Surrogate-model predictions

surrogate r2SCAN+rVV10 gives MoP(10-10)/ZrSi2(021) a W_sep of 2.07 J m-2. surrogate r2SCAN+rVV10 gives cubic ZnS(110)/LuNiSb(110) a W_sep of 1.13 J m-2. surrogate r2SCAN+rVV10 gives R-3m B6O(10-11) on Pmc21 AlGaN2(010) [wurtzite (10-10)] a W_sep of 2.49 J m-2. surrogate r2SCAN+rVV10 predicts that cubic ZrO2(110)/MgPdF6(01-12) has a W_sep of 1.02 J m-2. surrogate r2SCAN+rVV10 gives Fm-3m Ni(111) on Fd-3m YRh2(100) a W_sep of 3.4 J m-2. surrogate r2SCAN+rVV10 gives P63/mmc Ti(0001) on I-42d CuInS2(110) (remark: this method failed a lab check: work of separation) a W_sep of 2.99 J m-2. surrogate r2SCAN+rVV10 gives P6/mmm LaZn5(10-10) on I41/a BaWO4(001) (remark: this method failed a lab check: work of separation) a W_sep of 0.87 J m-2. surrogate r2SCAN+rVV10 predicts that DyCl3(001)/WS2(0001) has a W_sep of 0.19 J m-2. surrogate r2SCAN+rVV10 predicts that Fm-3m DyH2(111) on R-3 MgPSe3(0001) (remark: this method failed a lab check: work of separation) has a W_sep of 1.15 J m-2. surrogate r2SCAN+rVV10 predicts that FeAl3Si2(110)/Tl2O(0001) (remark: this method failed a lab check: work of separation) has a W_sep of 0.52 J m-2. surrogate r2SCAN+rVV10 predicts that Fm-3m Ni(111) on R-3m RbNdSe2(10-11) (remark: this method failed a lab check: work of separation) has a W_sep of 1.02 J m-2. surrogate r2SCAN+rVV10 predicts that YbHg(110)/Ti2InN(10-10) has a W_sep of 1.63 J m-2. surrogate r2SCAN+rVV10 predicts that Na(110)/RuSb2(110) (remark: this method failed a lab check: work of separation) has a W_sep of 1.12 J m-2. surrogate r2SCAN+rVV10 predicts that TaN(10-11) (P-6m2)/CaSnF6(11-20) (remark: this method failed a lab check: work of separation) has a W_sep of 3.06 J m-2. surrogate r2SCAN+rVV10 predicts that fcc Co(110)/HfH2(112) has a W_sep of 3.23 J m-2. surrogate r2SCAN+rVV10 predicts that Pd2Ge(11-21)/Pt3Si(110) has a W_sep of 2.87 J m-2. surrogate r2SCAN+rVV10 gives Be(0001) on B-ended ReB2(0001) (rhenium diboride structure) (remark: this method has passed no lab check, and failed one on pairs that react) a W_sep of 2.09 J m-2. surrogate r2SCAN+rVV10 predicts that YMg(100)/Ba3As2O8(01-12) (remark: this method failed a lab check: work of separation) has a W_sep of 1.24 J m-2. surrogate r2SCAN+rVV10 predicts that ThGe(100)/SrAgP(10-10) (remark: this method failed a lab check: work of separation) has a W_sep of 1.24 J m-2. surrogate r2SCAN+rVV10 predicts that P63/mmc Mg(0001) on Pm-3m SrHg(100) has a W_sep of 1.5 J m-2. surrogate r2SCAN+rVV10 predicts that I4/mcm KInTe2(211) on P42/mnm MgF2(110) has a W_sep of 0.51 J m-2. surrogate r2SCAN+rVV10 predicts that Nb4AlC3(0001)/TaN(10-11) (P-6m2) has a W_sep of 4.61 J m-2. surrogate r2SCAN+rVV10 predicts that Ru5Si3(110)/CoF2(100) (remark: this method failed a lab check: work of separation) has a W_sep of 1.07 J m-2. surrogate r2SCAN+rVV10 predicts that Os(0001) on Ti-ended Ti2SC(0001) (remark: this method has passed no lab check, and failed one on pairs that react) has a W_sep of 5.65 J m-2.